Output of a DFT surrogate for materials that may not exist

compound, symmetry, system, functional, remark, ionization energy [eV]
HfSnO4, Pmmm, "(112) face, from the bulk band edges", ML-HSE06, -, 8.54
Lu3ScAl12O24, Pmm2, "(001) face, from the bulk band edges", ML-HSE06, -, 7.86
Ba2Co6S11, R-3c, "(10-14) face, from the bulk band edges", ML-r²SCAN, -, 4.79
SrHo2S4, Pnma, "(110) face, from the bulk band edges", ML-HSE06, 4f levels left out, 6.43
Ba2AgO2F, R-3m, "(0001) face, from the bulk band edges", ML-r²SCAN, -, 4.57
LiAuS, Fddd, "(111) face, from the bulk band edges", ML-HSE06, -, 5.58
Mn2Zn2Ni7SnO22, Imm2, "(010) face, from the bulk band edges", ML-r²SCAN, -, 6.98
BaBiAlS4, C2/m, "(20-1) face, from the bulk band edges", ML-HSE06, -, 5.71